{"formula": "SrNiGe₂", "sg": "Cmcm", "xc": "ML-r2SCAN", "remark": "without LO-TO splitting", "maximum zone-center phonon frequency (no LO-TO splitting) [cm⁻¹]": 252}
{"formula": "Bi₂N₂Se₃", "sg": "P-1", "xc": "ML-r2SCAN+rVV10", "shear modulus [GPa]": 9}
{"formula": "In₄Ga₃O₉(AsO₄)", "sg": "P-3", "xc": "ML-r2SCAN", "predicted band gap [eV]": 1.7}
{"formula": "cubic Ba₃SnO (100)/cuprite Cu₂O (110) interface", "xc": "ML-r2SCAN+rVV10 with HSE06 band edges", "remark": "this method failed a lab check", "n-SBH [eV]": 0.5}